Machine-learning estimates, not calculations

F_Si–Naᵢ in Si was studied in estimated DFT-HSE06, where its binding energy E_b (neutral defects, > 0 is attractive) equals 1.53 eV.

V_Ga–Niᵢ in β-Ga₂O₃ [C2/m, #12] was studied in surrogate DFT-HSE06, where its binding energy E_b (V_Ga (q = -3) + Niᵢ (q = +1) ⇌ (V_Ga–Niᵢ) (q = -2), > 0 is attractive) equals 2.85 eV.